trigonal LiNaSe2Zn (space group P3m1, no. 156) (T = 300 K) was studied in ML-r²SCAN, where its lattice contribution to thermal conductivity in the isotopically pure limit equals 2.65 W/(m·K).

monoclinic Al3CN3Si (space group Pm, no. 6) (T = 300 K) was studied in ML-r²SCAN, where its lattice contribution to thermal conductivity in the isotopically pure limit equals 211 W/(m·K).

Within ML-r²SCAN, rhombohedral H2SeZr (space group R3m, no. 160) (T = 300 K) is found to have a lattice contribution to thermal conductivity in the isotopically pure limit of 26.7 W/(m·K).

Within ML-r²SCAN+rVV10, monoclinic GaGeInS13Sn5 (space group Pm, no. 6) (temperature: 300) is found to have an isotropic average of the lattice thermal conductivity tensor at 300 K without isotopic disorder (phonon Boltzmann equation, r2SCAN meta-GGA) of 1.24 W/(m·K).

Within ML-r²SCAN+rVV10, trigonal Ag2Ca3P4Zn2 (space group P-3m1, no. 164) (T = 300 K) is found to have a lattice contribution to thermal conductivity in the isotopically pure limit of 2.91 W/(m·K).

rhombohedral Al6CaO18SnSr6 (space group R-3, no. 148) was studied in ML-r²SCAN, where its isotropic average of the lattice thermal conductivity tensor at 300 K without isotopic disorder (phonon Boltzmann equation, r2SCAN meta-GGA) equals 1.74 W/(m·K).

Within ML-r²SCAN+rVV10, CdAlPSe (space group Pca21) (temperature: 300) is found to have an isotropic average of the lattice thermal conductivity tensor at 300 K without isotopic disorder (phonon Boltzmann equation, r2SCAN meta-GGA) of 6.6 W/(m·K).

Within ML-r²SCAN+rVV10, monoclinic Ag2FeRb3Se4 (space group P21/c, no. 14) (temperature: 300) is found to have an isotropic average of the lattice thermal conductivity tensor at 300 K without isotopic disorder (phonon Boltzmann equation, r2SCAN meta-GGA) of 0.38 W/(m·K).

Within ML-r²SCAN, hexagonal AuBa3N3 (space group P63/m, no. 176) (T = 300 K) is found to have a lattice contribution to thermal conductivity in the isotopically pure limit of 2.12 W/(m·K).

rhombohedral As4Ga4SZn (space group R3m, no. 160) was studied in ML-r²SCAN, where its isotropic average of the lattice thermal conductivity tensor at 300 K without isotopic disorder (phonon Boltzmann equation, r2SCAN meta-GGA) equals 21.1 W/(m·K).

Within ML-r²SCAN+rVV10, orthorhombic Ca2CdS3 (space group Imm2, no. 44) (temperature: 300) is found to have an isotropic average of the lattice thermal conductivity tensor at 300 K without isotopic disorder (phonon Boltzmann equation, r2SCAN meta-GGA) of 5.9 W/(m·K).

In2SnO5 (space group Cmcm) (at 300 K) was studied in ML-r²SCAN, where its lattice contribution to thermal conductivity in the isotopically pure limit equals 8.4 W/(m·K).

Within ML-r²SCAN+rVV10, triclinic Cs2GeHgTe4 (space group P-1, no. 2) is found to have an isotropic average of the lattice thermal conductivity tensor at 300 K without isotopic disorder (phonon Boltzmann equation, r2SCAN meta-GGA) of 0.261 W/(m·K).

Within ML-r²SCAN, trigonal CdLiSb (space group P3121, no. 152) is found to have an isotropic average of the lattice thermal conductivity tensor at 300 K without isotopic disorder (phonon Boltzmann equation, r2SCAN meta-GGA) of 1.30 W/(m·K).

Within ML-r²SCAN, triclinic AlCrLa3S7 (space group P1, no. 1) (T = 300 K) is found to have a lattice contribution to thermal conductivity in the isotopically pure limit of 0.97 W/(m·K).

Within ML-r²SCAN, triclinic Ac5Ga3O12 (space group P1, no. 1) (temperature: 300) is found to have an isotropic average of the lattice thermal conductivity tensor at 300 K without isotopic disorder (phonon Boltzmann equation, r2SCAN meta-GGA) of 2.05 W/(m·K).

triclinic Ca2P2O7·2H2O (T = 300 K) was studied in ML-r²SCAN, where its lattice contribution to thermal conductivity in the isotopically pure limit equals 2.39 W/(m·K).

Within ML-r²SCAN, La2O2(SeO4) (space group C2/c) (at 300 K) is found to have a lattice contribution to thermal conductivity in the isotopically pure limit of 3.6 W/(m·K).

hexagonal Na2O9Si3Zr (space group P63/m, no. 176) (T = 300 K) was studied in ML-r²SCAN, where its lattice contribution to thermal conductivity in the isotopically pure limit equals 1.82 W/(m·K).

Sc2In2Se3S (space group P4mm) (temperature: 300) was studied in ML-r²SCAN+rVV10, where its isotropic average of the lattice thermal conductivity tensor at 300 K without isotopic disorder (phonon Boltzmann equation, r2SCAN meta-GGA) equals 1.36 W/(m·K).

SrY3HfN5 (space group C2/c) (at 300 K) was studied in ML-r²SCAN, where its lattice contribution to thermal conductivity in the isotopically pure limit equals 6.6 W/(m·K).

Within ML-r²SCAN+rVV10, Ba3Se2S (space group C2/c) (at 300 K) is found to have a lattice contribution to thermal conductivity in the isotopically pure limit of 4.6 W/(m·K).

orthorhombic Ga2S3 (space group C222, no. 21) was studied in ML-r²SCAN, where its isotropic average of the lattice thermal conductivity tensor at 300 K without isotopic disorder (phonon Boltzmann equation, r2SCAN meta-GGA) equals 10.6 W/(m·K).

orthorhombic CuS3ScSr (space group Cmcm, no. 63) (T = 300 K) was studied in ML-r²SCAN, where its lattice contribution to thermal conductivity in the isotopically pure limit equals 2.92 W/(m·K).

Within ML-r²SCAN+rVV10, hexagonal AlSb (space group P63mc, no. 186) (temperature: 300) is found to have an isotropic average of the lattice thermal conductivity tensor at 300 K without isotopic disorder (phonon Boltzmann equation, r2SCAN meta-GGA) of 51 W/(m·K).

Within ML-r²SCAN, tetragonal BPSi2 (space group I-42d, no. 122) is found to have an isotropic average of the lattice thermal conductivity tensor at 300 K without isotopic disorder (phonon Boltzmann equation, r2SCAN meta-GGA) of 173 W/(m·K).

monoclinic K2MnO7V2 (space group C2/c, no. 15) (T = 300 K) was studied in ML-r²SCAN, where its lattice contribution to thermal conductivity in the isotopically pure limit equals 1.08 W/(m·K).

Si4Ni2TePt4S11 (space group Fd-3m) (at 300 K) was studied in ML-r²SCAN+rVV10, where its lattice contribution to thermal conductivity in the isotopically pure limit equals 4.3 W/(m·K).

monoclinic AgScTe2 (space group P2/m, no. 10) was studied in ML-r²SCAN+rVV10, where its isotropic average of the lattice thermal conductivity tensor at 300 K without isotopic disorder (phonon Boltzmann equation, r2SCAN meta-GGA) equals 1.04 W/(m·K).

Within ML-r²SCAN+rVV10, cubic Co4CuGaS8 (space group F-43m, no. 216) (T = 300 K) is found to have a lattice contribution to thermal conductivity in the isotopically pure limit of 22.4 W/(m·K).

Within ML-r²SCAN, monoclinic HfMg3O5 (space group C2/m, no. 12) (T = 300 K) is found to have a lattice contribution to thermal conductivity in the isotopically pure limit of 7.5 W/(m·K).

Sr8Ga2SiCl6O10 (space group Pma2) (temperature: 300) was studied in ML-r²SCAN, where its isotropic average of the lattice thermal conductivity tensor at 300 K without isotopic disorder (phonon Boltzmann equation, r2SCAN meta-GGA) equals 0.90 W/(m·K).